{"compound": "triclinic Ag2O4PS2Yb", "space_group": "No. 2", "system": "at 300 K", "method": "ML-r²SCAN", "frequency at which the normalised accumulated lattice thermal conductivity reaches 90% [1/cm]": 210}
{"compound": "monoclinic Mo6O24Rb8Ti", "space_group": "No. 12", "method": "ML-r²SCAN", "hydrostatic pressure coefficient of the energy gap [meV/GPa]": 9}